## InAs covered by a-Sc₀.₇Al₀.₃O₁.₅
ML-r²SCAN with hybrid band edges results
remark: a learned potential made the glass; this method failed a lab check
electron barrier: 3.53 eV

## amorphous Hf0.9Sm0.1O1.95 on Si
ML-r²SCAN with hybrid band edges results
remark: a learned potential made the glass; this method failed a lab check; 4f levels left out
electron barrier: 1.56 eV

## 1L MoSe₂ covered by a-Hf₀.₉Nd₀.₁O₁.₉₅
ML-r²SCAN with hybrid band edges results
remark: a learned potential made the glass; this method failed a lab check; 4f levels left out
electron barrier: 2.11 eV

## 4H-SiC covered by a-La₀.₇Ga₀.₃O₁.₅
ML-r²SCAN with hybrid band edges results
remark: a learned potential made the glass; this method failed a lab check
electron barrier: 0.18 eV

## amorphous P0.9Y0.1O2.4 on InGaAs2
ML-r²SCAN with hybrid band edges, after melting in r²SCAN results
remark: this method failed a lab check
electron barrier: 5.00 eV

## Si covered by a-La₀.₉In₀.₁O₁.₅
ML-r²SCAN with hybrid band edges results
remark: a learned potential made the glass; this method failed a lab check
electron barrier: 1.54 eV

## amorphous Ta0.8Hf0.2O2.4 on monolayer WSe2
ML-r²SCAN with hybrid band edges results
remark: a learned potential made the glass; this method failed a lab check
electron barrier: 0.42 eV

## amorphous Ti0.6Hf0.4O1.22N0.52 on 4H-SiC
ML-r²SCAN with hybrid band edges results
remark: a learned potential made the glass; this method failed a lab check
electron barrier: -0.68 eV

## InGaAs₂ covered by a-Ga₂O₃
ML-r²SCAN with hybrid band edges results
remark: a learned potential made the glass; this method failed a lab check
electron barrier: 0.67 eV

## amorphous Ti0.8Ba0.2O1.8 on Si
ML-r²SCAN with hybrid band edges results
remark: a learned potential made the glass; this method failed a lab check
electron barrier: 0.48 eV

## GaN covered by a-Ti₀.₆Hf₀.₄O₁.₇₁N₀.₁₉
ML-r²SCAN with hybrid band edges results
remark: a learned potential made the glass; this method failed a lab check
electron barrier: 0.67 eV

## amorphous Tm0.8Y0.2O1.5 on monolayer MoTe2
ML-r²SCAN with hybrid band edges results
remark: a learned potential made the glass; this method failed a lab check; 4f levels left out
electron barrier: 2.71 eV